Estimates from a network trained on simulations for materials that may not exist (not calculations):

* TaO/AlN (0001) metal-semiconductor junction: ML-DFT (r2SCAN) areal energy density of the interface -0.71 J m⁻²
* VPd₃/InAs (001) metal-semiconductor junction: ML-DFT (r2SCAN) areal energy density of the interface 0.30 J m⁻²
* Hf2Ni on AlGaN2(000-1): ML-DFT (r2SCAN) areal energy density of the interface -1.43 J m⁻²
* Ti₂AlC/InAs (110) metal-semiconductor junction: ML-DFT (r2SCAN) areal energy density of the interface -0.21 J m⁻²